ML-r²SCAN+rVV10 gives Au(110)/single-layer SnS2 an energy per unit area to separate the interface into unrelaxed slabs of 0.82 J m-2.

ML-r²SCAN+rVV10 gives TiC(100)/single-layer GaSe an energy per unit area to separate the interface into unrelaxed slabs of 0.40 J m-2.

ML-r²SCAN+rVV10 gives Y(10-10)/single-layer TiS3 an energy per unit area to separate the interface into unrelaxed slabs of 6.31 J m-2.

ML-r²SCAN+rVV10 gives Sn(101)/single-layer PtTe2 an energy per unit area to separate the interface into unrelaxed slabs of 0.53 J m-2.

ML-r²SCAN+rVV10 predicts that monolayer MoSSe (Se side down) on VS2 has an energy per unit area to separate the interface into unrelaxed slabs of 0.35 J m-2.

ML-r²SCAN+rVV10 gives Pd(111)/single-layer PtTe2 an energy per unit area to separate the interface into unrelaxed slabs of 1.93 J m-2.

ML-r²SCAN+rVV10 predicts that TiC(100)/single-layer antimonene has an energy per unit area to separate the interface into unrelaxed slabs of 0.60 J m-2.

ML-r²SCAN+rVV10 predicts that monolayer BiOI on Pd(110) has an energy per unit area to separate the interface into unrelaxed slabs of 1.08 J m-2.

ML-r²SCAN+rVV10 gives CoSi2(111)/single-layer Sb2Te3 an energy per unit area to separate the interface into unrelaxed slabs of 0.66 J m-2.

ML-r²SCAN+rVV10 gives ZrSiS/single-layer SnSe an energy per unit area to separate the interface into unrelaxed slabs of 0.39 J m-2.

ML-r²SCAN+rVV10 gives NbSe2/single-layer MoSSe (Se side down) an energy per unit area to separate the interface into unrelaxed slabs of 0.32 J m-2.

ML-r²SCAN+rVV10 gives Sb(01-12)/single-layer WSi2N4 an energy per unit area to separate the interface into unrelaxed slabs of 0.32 J m-2.

ML-r²SCAN+rVV10 predicts that Cu(110)/single-layer HfS2 has an energy per unit area to separate the interface into unrelaxed slabs of 1.13 J m-2.

ML-r²SCAN+rVV10 gives IrTe2/single-layer Sb2Te3 an energy per unit area to separate the interface into unrelaxed slabs of 0.34 J m-2.

ML-r²SCAN+rVV10 gives Tl(10-10)/single-layer phosphorene an energy per unit area to separate the interface into unrelaxed slabs of 0.48 J m-2.

ML-r²SCAN+rVV10 gives monolayer PtTe2 on Pb(111) an energy per unit area to separate the interface into unrelaxed slabs of 0.53 J m-2.

ML-r²SCAN+rVV10 predicts that PtTe2/single-layer h-BN has an energy per unit area to separate the interface into unrelaxed slabs of 0.25 J m-2.

ML-r²SCAN+rVV10 gives IrTe2/single-layer InSe an energy per unit area to separate the interface into unrelaxed slabs of 0.28 J m-2.

ML-r²SCAN+rVV10 predicts that Ru(11-20)/single-layer SnSe2 has an energy per unit area to separate the interface into unrelaxed slabs of 6.39 J m-2.

ML-r²SCAN+rVV10 predicts that Cd(0001)/single-layer ZrSe2 has an energy per unit area to separate the interface into unrelaxed slabs of 0.58 J m-2.

ML-r²SCAN+rVV10 predicts that Au(111)/single-layer TiS3 has an energy per unit area to separate the interface into unrelaxed slabs of 0.64 J m-2.

ML-r²SCAN+rVV10 gives Zn(10-10)/single-layer TiS3 an energy per unit area to separate the interface into unrelaxed slabs of 0.45 J m-2.

ML-r²SCAN+rVV10 gives monolayer GeSe on Ru(0001) an energy per unit area to separate the interface into unrelaxed slabs of 2.51 J m-2.

ML-r²SCAN+rVV10 gives monolayer Bi2Se3 on Mo(110) an energy per unit area to separate the interface into unrelaxed slabs of 4.78 J m-2.